Estimates, from a fitted model

# ML-estimated volume modulus [GPa]; ML-estimated room-temperature thermal conductivity [W/(cm K)]; ML-estimated nanoindentation hardness [GPa]; ML-estimated melting point [K]
Hg₀.₈₁Be₀.₁₉Te = 44.5, 0.0088, 0.73, 928
MgMn3Si = 98, 0.057, 7.5, 1373
Fe₀.₉₄₃O₀.₆₄S₀.₃₆ (No. 225) = 125, 0.0417, 4.0, 1547
Ge0.55TeIn0.45 = 34.1, 0.0084, 1.2, 797
BeAl2Se4 (I-4) = 55, 0.057, 3.5, 1567
TiInPd2 = 142, 0.085, 3.4, 1661
MnVSe₃ = 49.7, 0.0192, 2.6, 1226
AgPtI₃O₉ = 43.0, 0.0121, 3.5, 780